Estimated by a model fitted to DFT

crystal  method  remark  ideal work of separation [J/m²]
Fm-3m LaMg3(111) on R-3m RbLuO2(0001)  surrogate r2SCAN+rVV10  this method failed a lab check: work of separation  0.24
cubic VFeSb(100) on a tetragonal ZnGeAs₂(100) substrate  surrogate r2SCAN+rVV10  -  2.53
Rh(111) on Mg-terminated MgB₂(0001)  surrogate r2SCAN+rVV10  this method has passed no lab check, and failed one on pairs that react  3.88
cubic MgAu(110) on a cubic LaAlO₃(110) substrate  surrogate r2SCAN+rVV10  this method failed a lab check: work of separation  1.1
cubic Na₃OCl(110) on a cubic ZnSe₂(110) substrate  surrogate r2SCAN+rVV10  -  0.98
hexagonal La₁₀Si₈O₃(10-10) on an orthorhombic CaAg(111) substrate  surrogate r2SCAN+rVV10  -  1.44
orthorhombic DyCl₃(010) on a monoclinic MgMoO₄(110) substrate  surrogate r2SCAN+rVV10  -  0.23
P42/nmc ZrO2(001) on Pm-3m KZnF3(100)  surrogate r2SCAN+rVV10  -  1.33
Fm-3m Ir(110) on I4/m Zr5Te4(100)  surrogate r2SCAN+rVV10  -  3.72
I4/mcm Mo5Si3(100) on Fm-3m YSb(100)  surrogate r2SCAN+rVV10  -  2.37
orthorhombic Mo₂C(010) on a hexagonal TaSi₂(10-11) substrate  surrogate r2SCAN+rVV10  -  4.15
I4/mmm Pt2Si(100) on Ibam Na3AgO2(110)  surrogate r2SCAN+rVV10  this method failed a lab check: work of separation  1.47
Rh(001) on W₂C(111)  surrogate r2SCAN+rVV10  this method has passed no lab check, and failed one on pairs that react  4.93
cubic Fe(100) on a cubic YPt₃(111) substrate  surrogate r2SCAN+rVV10  -  3.49
monoclinic Nb₂O₅(100) on a trigonal SrMg₂N₂(0001) substrate  surrogate r2SCAN+rVV10  -  1.05
triclinic Nb₂Se₉(001) on a rhombohedral KHoS₂(10-14) substrate  surrogate r2SCAN+rVV10  -  0.38